Surrogate-model predictions

Task: estimate the surrogate HSE06 result for a N–Sr defect pair (N$_{O}$–Sr$_{Ga}$) in monoclinic gallia (remark: shallow levels aren't counted).
Answer: transition level above valence band (-1/-2) 3.07 eV

Q: What does ML-predicted HSE06 give for a Br–W defect pair (Br$_{O}$–W$_{Hf}$) in monoclinic hafnium dioxide (remark: shallow levels aren't counted)?
A: The transition level above valence band (-2/-3) is 5.54 eV.

Task: estimate the surrogate HSE06 result for a Te–vacancy defect pair (Te$_{O}$–V$_{O}$) in α-quartz germanium oxide in P3$_{1}$21 (remark: shallow levels aren't counted).
Answer: transition level above valence band (+4/+3) 0.55 eV

Task: estimate the ML-predicted HSE06 result for Re on Si's site next to Se on N's site in beta-Si3N4 in P63/m (remark: shallow levels aren't counted).
Answer: transition level above valence band (+2/+1) 1.88 eV

Q: What does ML-predicted HSE06 give for a Si–Zn defect pair (Si$_{Al}$–Zn$_{Al}$) in AlN (aluminum nitride) (remark: shallow levels aren't counted)?
A: The transition level above valence band (+1/0) is 0.41 eV.

Task: estimate the surrogate HSE06 result for a Ge–H defect pair (Ge$_{Zr}$–H$_{i}$) in ordered Hf$_{0.5}$Zr$_{0.5}$O$_{2}$ in Pc (modeled as an ordered alloy) (remark: shallow levels aren't counted).
Answer: transition level above valence band (+1/-1) 3.71 eV

Q: What does surrogate HSE06 give for a F–N defect pair (F$_{S}$–N$_{i}$) in 2H-molybdenum(IV) sulfide (remark: shallow levels aren't counted)?
A: The transition level above valence band (0/-1) is 1.13 eV.

Q: What does surrogate HSE06 give for an Y–Na defect pair (Y$_{Si}$–Na$_{i}$) in α-quartz silicon dioxide in P3$_{2}$21 (remark: shallow levels aren't counted)?
A: The transition level above valence band (+1/0) is 1.23 eV.

Task: estimate the surrogate HSE06 result for As on Ga's site next to interstitial K in wurtzite GaN in P63mc (remark: shallow levels aren't counted).
Answer: transition level above valence band (+1/0) 3.18 eV

Q: What does ML-estimated HSE06 give for a Mo–Cu defect pair (Mo$_{Ga}$–Cu$_{i}$) in GaAs (gallium(III) arsenide) (remark: shallow levels aren't counted)?
A: The transition level above valence band (+1/0) is 0.77 eV.

Q: What does ML-HSE06 give for a Si–Cr defect pair (Si$_{As}$–Cr$_{i}$) in AlAs (aluminum arsenide) (remark: shallow levels aren't counted)?
A: The transition level above valence band (0/-1) is 1.9 eV.

Task: estimate the ML-estimated HSE06 result for B on C's site next to Cl on C's site in 3C-SiC in F-43m (remark: shallow levels aren't counted).
Answer: transition level above valence band (+2/+1) 1.78 eV

Q: What does ML-predicted HSE06 give for a B–Be defect pair (B$_{Si}$–Be$_{i}$) in Si (silicon) (remark: shallow levels aren't counted)?
A: The transition level above valence band (0/-1) is 0.96 eV.

Task: estimate the estimated HSE06 result for a Ti–C defect pair (Ti$_{Zr}$–C$_{i}$) in baddeleyite (zirconium oxide) (remark: shallow levels aren't counted).
Answer: transition level above valence band (-2/-3) 4.41 eV

Task: estimate the ML-predicted HSE06 result for a Sn–C defect pair (Sn$_{Al}$–C$_{i}$) in corundum (aluminium oxide) (remark: shallow levels aren't counted).
Answer: transition level above valence band (-1/-2) 6.5 eV

Q: What does ML-predicted HSE06 give for a F–Co defect pair (F$_{O}$–Co$_{i}$) in Si$_{2}$N$_{2}$O (disilicon dinitride oxide) in Cmc2$_{1}$ (remark: shallow levels aren't counted)?
A: The transition level above valence band (-1/-2) is 5.88 eV.

Task: estimate the ML-estimated HSE06 result for a N–Zr defect pair (N$_{P}$–Zr$_{Ga}$) in GaP (gallium(III) phosphide) (remark: shallow levels aren't counted).
Answer: transition level above valence band (+1/0) 1.65 eV

Task: estimate the surrogate HSE06 result for a P–In defect pair (P$_{Zn}$–In$_{i}$) in InGaZnO$_{4}$ (IGZO) in P2/m (modeled as an ordered alloy) (remark: shallow levels aren't counted).
Answer: transition level above valence band (+4/+2) 1.94 eV

Q: What does estimated HSE06 give for an Ag–Cr defect pair (Ag$_{In}$–Cr$_{i}$) in cubic indium sesquioxide (remark: shallow levels aren't counted)?
A: The transition level above valence band (+2/+1) is 0.66 eV.

Task: estimate the ML-predicted HSE06 result for a F–vacancy defect pair (F$_{N}$–V$_{N}$) in hexagonal boron nitride (remark: shallow levels aren't counted).
Answer: transition level above valence band (+2/+1) 1.56 eV

Q: What does surrogate HSE06 give for an As–In defect pair (As$_{O}$–In$_{La}$) in rhombohedral perovskite lanthanum aluminum oxide (remark: shallow levels aren't counted)?
A: The transition level above valence band (+7/+5) is 0.46 eV.

Q: What does ML-predicted HSE06 give for a Ge–O defect pair (Ge$_{W}$–O$_{S}$) in 2H-tungsten disulphide in P6$_{3}$/mmc (remark: shallow levels aren't counted)?
A: The transition level above valence band (-1/-2) is 0.65 eV.

Task: estimate the estimated HSE06 result for a Cu–Li defect pair (Cu$_{Be}$–Li$_{Be}$) in wurtzite beryllia in P6$_{3}$mc (remark: shallow levels aren't counted).
Answer: transition level above valence band (+1/0) 0.42 eV

Task: estimate the ML-estimated HSE06 result for As on O's site next to Sb on Y's site in cubic Y2O3 in Ia-3 (remark: shallow levels aren't counted).
Answer: transition level above valence band (+1/-1) 3.63 eV